Machine-learning estimates, not calculations

LaMg(110) grown on NbIr(110)
functional: ML-predicted r²SCAN+rVV10
separation work: 2.98 J m⁻²

Ge(110) grown on BaB₂Se₆(001)
functional: ML-predicted r²SCAN+rVV10
separation work: 0.59 J m⁻²

Au(111) on LaInO3(001) (orthorhombic perovskite structure)
functional: ML-predicted r²SCAN+rVV10
remark: this method failed a lab check: a work of adhesion's change between two substrates
ideal work of separation (W_sep): 0.92 J m⁻²

ScGe₂(010) grown on Mo₂N(101)
functional: ML-predicted r²SCAN+rVV10
separation work: 4.21 J m⁻²

Bi₂Te₂Se(0001) grown on MgCN₂(112̄0)
functional: ML-predicted r²SCAN+rVV10
separation work: 0.27 J m⁻²

Fe₃Al(110) grown on SnO₂(110)
functional: ML-predicted r²SCAN+rVV10
remark: this method failed a lab check: work of separation
separation work: 2.39 J m⁻²

B-terminated MgB₂(0001) with a Ru(0001) overlayer
functional: ML-predicted r²SCAN+rVV10
remark: this method has passed no lab check, and failed one on pairs that react
ideal work of separation (W_sep): 5.67 J m⁻²

Pt(110) grown on LaYO₃(100)
functional: ML-predicted r²SCAN+rVV10
remark: this method failed a lab check: work of separation
separation work: 1.9 J m⁻²

Ca(110) grown on Pd₂Ge(101̄0)
functional: ML-predicted r²SCAN+rVV10
separation work: 2.68 J m⁻²

PtGe(101) grown on YB₂(101̄1)
functional: ML-predicted r²SCAN+rVV10
separation work: 2.63 J m⁻²

C2/m In2Ge2O7(010) on P3121 Se(10-10)
functional: ML-predicted r²SCAN+rVV10
separation work: 0.54 J m⁻²

VB₂(101̄2) grown on PdGa(100)
functional: ML-predicted r²SCAN+rVV10
separation work: 2.9 J m⁻²